The Mg–Zn antisite pair in ordered Mg₀.₂₅Zn₀.₇₅Te in P4̄3m (charge: 0) was studied in ML-r2SCAN, where its energy to exchange two nearby atoms equals -0.1 eV.

The (210) surface of LuNi4Ag in F-43m was studied in ML-RPBE, where its adsorption energy of O by RPBE equals -1.0 eV.

Within ML-r2SCAN, a neutral Ir vacancy in Zr5Ir in Pnma (Ir-rich) is found to have a formation energy of 3.8 eV.

Within ML-r2SCAN, the (010) facet of beryllium diphosphate in Pnma is found to have an ionization energy of 8.4 eV.

Within ML-r2SCAN+rVV10, orthorhombic WTe₂(001) deposited on orthorhombic ZrO₂(110) (remark: this method failed a lab check) is found to have a work of separation of 0.5 J/m².

Within ML-HSE06, Rb₂UI₄Cl₂ in C2/m is found to have a predicted band gap of 2.7 eV.

The (100) facet of SnTi₂O₆ in P4₂/mnm was studied in ML-r2SCAN+rVV10, where its surface energy equals 1.3 J/m².

Within ML-r2SCAN, the (100) facet of Pd₅AgP in P4/mmm is found to have an adsorption energy of O by r2SCAN of 0.8 eV.

single-layer ZrNCl/VSe₂ was studied in ML-r2SCAN+rVV10 with HSE06 band edges (remark: this method failed a lab check), where its electron barrier equals 0.6 eV.

Within ML-r2SCANh, MoGa6Bi7Sb6As7S in P1 is found to have a formation energy of -0.1 eV per atom.

Within ML-r2SCAN, Na₂AlGeO₃N in Pmn2₁ is found to have an electron effective mass of 0.4 electron masses.

the interface of In₀.₁₂₅Al₀.₈₇₅As₀.₃₁₂₅P₀.₆₈₇₅ with GaAs₀.₆₂₅P₀.₃₇₅, (001) orientation, at the in-plane lattice constant of GaAs was studied in ML-HSE06 + spin-orbit coupling (remark: this method failed a lab check), where its hole barrier from the first layer into the second equals -0.6 eV.